Surrogate-model predictions

estimated r2SCAN+rVV10 run on film of Bi2OS2(001) [P4/nmm] on PbO(100) [Pbcm] finished: work of separation = 0.34 J/m²
estimated r2SCAN+rVV10 run on film of ZrIr3(100) [Pm-3m] on BaHBr(001) [P4/nmm] (remark: this method failed a lab check: work of separation) finished: work of separation = 1 J/m²
estimated r2SCAN+rVV10 run on R-3 La4Ti3O12(10-14) on R-3m B6O(01-12) finished: work of separation = 1.78 J/m²
estimated r2SCAN+rVV10 run on Fm-3m Pt(100) on R-3m Sb2Te3(0001) (remark: this method failed a lab check: work of separation) finished: work of separation = 1.88 J/m²
estimated r2SCAN+rVV10 run on P63/mcm Hf5Ge3(0001) on Fd-3m Si(111) (remark: this method failed a lab check: work of separation) finished: work of separation = 3.27 J/m²
estimated r2SCAN+rVV10 run on film of Li(111) [Im-3m] on TiGe2(010) [Fddd] finished: work of separation = 1.93 J/m²
estimated r2SCAN+rVV10 run on Fm-3m PtIn2(111) on P63/mmc NiSb(10-10) finished: work of separation = 1.49 J/m²
estimated r2SCAN+rVV10 run on Pnnm InS(010) on P-3m1 CaMg2Sb2(0001) finished: work of separation = 0.9 J/m²
estimated r2SCAN+rVV10 run on film of TaB(010) [Cmcm] on CuBSe2(101) [I-42d] (remark: this method failed a lab check: work of separation) finished: work of separation = 3.08 J/m²
estimated r2SCAN+rVV10 run on Fd-3m ZrMo2(110) on R-3m NaHoS2(10-14) (remark: this method failed a lab check: work of separation) finished: work of separation = 1.71 J/m²
estimated r2SCAN+rVV10 run on film of Zr3Te(110) [I-4] on ZrGe(110) [Pnma] finished: work of separation = 3.49 J/m²
estimated r2SCAN+rVV10 run on P-421c Pd4S(100) on Pm-3m TiTc(110) finished: work of separation = 4.57 J/m²
estimated r2SCAN+rVV10 run on film of BiI3(0001) [R-3] on Cs2TeBr6(111) [Fm-3m] finished: work of separation = 0.18 J/m²
estimated r2SCAN+rVV10 run on Nb(110)/NiSi2(110) (remark: this method has passed no lab check, and failed one on pairs that react) finished: work of separation = 3.87 J/m²
estimated r2SCAN+rVV10 run on film of V(110) [Im-3m] on SiO2(10-11) [P3221] (remark: this method failed a lab check: work of separation) finished: work of separation = 3.23 J/m²
estimated r2SCAN+rVV10 run on film of BiAlO3(11-20) [R3c] on Te(10-10) [P3121] finished: work of separation = 0.28 J/m²